At the ML-r2SCAN+rVV10 and r2SCAN level, rhombohedral K3AuO2 (No. 167) shows an average ħω_LO of 31 meV.
At the ML-r2SCAN level, tetragonal Rb2BrF (No. 129) shows an average ħω_LO of 21 meV.
According to ML-r2SCAN+rVV10 and r2SCAN, LiGaSe2 (I-42d) has an average ħω_LO of 36 meV.
At the ML-r2SCAN level, tetragonal Ba3Sc2O5F2 (No. 139) shows an average ħω_LO of 54 meV.
At the ML-r2SCAN level, orthorhombic lanthanum triiodide (LaI3) (No. 63) shows an average ħω_LO of 17 meV.
At the ML-r2SCAN+rVV10 and r2SCAN level, rhombohedral CaLaAsS (No. 160) shows an average ħω_LO of 32 meV.
According to ML-r2SCAN, hexagonal caesium hexafluorohafnate (Cs2HfF6) (No. 189) has an average ħω_LO of 31 meV.
At the ML-r2SCAN+rVV10 and r2SCAN level, rhombohedral MgTe2S2O6F6 (No. 148) shows an average ħω_LO of 50 meV.
At the ML-r2SCAN+rVV10 and r2SCAN level, BiSb2Te4I2 (C2) shows an average ħω_LO of 13 meV.
At the ML-r2SCAN level, cubic yttrium(III) chloride (YCl3) (No. 221) shows an average ħω_LO of 31 meV.
According to ML-r2SCAN, KTlBi3Sb3Cl4O8 (R3m) has an average ħω_LO of 31 meV.
At the ML-r2SCAN+rVV10 and r2SCAN level, monoclinic Cs3Li2Ga3Hg4GeSe13 (No. 14) shows an average ħω_LO of 15 meV.